Estimated by a model fitted to DFT

According to ML-HSE06, the Mn-on-Hf substitution in the first coordination shell of S at a site normally held by O in monoclinic HfO2 has a neutral-state association energy of 1.66 eV.